Surrogate-model predictions for known or invented materials (not calculations).

ML-DFT (r2SCAN) predicts that ordered Zn₀.₈Mg₀.₂Se [R3m, No. 160] has an electron band mass of 0.15 m_e.
ML-r²SCAN+U predicts that LiLuO(PO₄)·2H₂O [Cmce, No. 64] has an electron band mass of 0.5 m_e.
ML-r²SCAN+rVV10 predicts that Ga₄AgMoP₃Se₆ [Pbam, No. 55] has an electron band mass of 0.6 m_e.
ML-DFT (r2SCAN) predicts that MgSi₁₆O₃₂ [P2/m, No. 10] has an electron band mass of 1.5 m_e.
ML-DFT (r2SCAN) gives BaSc₄Si₅O₁₇ [P4₂/mcm, No. 132] an electron band mass of 4 m_e.
ML-DFT (r2SCAN) predicts that BaGeIr2Au2F18 [P4/mmm] has an electron band mass of 6 m_e.
ML-r²SCAN+rVV10 predicts that C₂₀H₁₆Cu₂I₄O₂₁V₈ [P1̄, No. 2] has an electron band mass of 16 m_e.
ML-r²SCAN+rVV10 predicts that Ca₃(BO₃)As [P6₃/mmc, No. 194] has an electron band mass of 0.6 m_e.
ML-r²SCAN+rVV10 gives Cs₂ZnSnSe₄ [P2/c, No. 13] an electron band mass of 0.5 m_e.
ML-r²SCAN+rVV10 gives Hg(HF2)F·H2O [P21/m] an electron band mass of 0.6 m_e.
ML-DFT (r2SCAN) gives Mg2PbSnP4 [I-4] an electron band mass of 0.18 m_e.
ML-r²SCAN+rVV10 predicts that SrBi₂S₄ [I422, No. 97] has an electron band mass of 0.3 m_e.